Machine-learning estimates, not calculations

1. ScSi(111) [Cmcm]/Mg(10-10) [P63/mmc] interface: estimated r2SCAN+rVV10 interfacial work of separation 1.6 J m⁻²
2. Pd(100) [Fm-3m]/MgO2H2(0001) [P-3m1] interface: estimated r2SCAN+rVV10 (remark: this method failed a lab check: work of separation) interfacial work of separation 0.6 J m⁻²
3. Nb3Sn(110) [Pm-3n]/KLaS2(10-14) [R-3m] interface: estimated r2SCAN+rVV10 (remark: this method failed a lab check: work of separation) interfacial work of separation 1.5 J m⁻²
4. Pnma TiSi(001) on P-6m2 GaSe(0001): estimated r2SCAN+rVV10 (remark: this method failed a lab check: work of separation) interfacial work of separation 0.7 J m⁻²
5. Fm-3m HfN(100) on P42/mmc PtS(001): estimated r2SCAN+rVV10 (remark: this method failed a lab check: work of separation) interfacial work of separation 2.1 J m⁻²
6. ZrTe(10-10) [P-6m2]/CuInS2(101) [I-42d] interface: estimated r2SCAN+rVV10 (remark: this method failed a lab check: work of separation) interfacial work of separation 0.3 J m⁻²
7. ZrW2(100) [Fd-3m]/Ta2Se(001) [P4/nmm] interface: estimated r2SCAN+rVV10 interfacial work of separation 1.9 J m⁻²
8. Cs2TeCl6(110) [Fm-3m]/Cs2PbCl6(110) [Fm-3m] interface: estimated r2SCAN+rVV10 interfacial work of separation 0.3 J m⁻²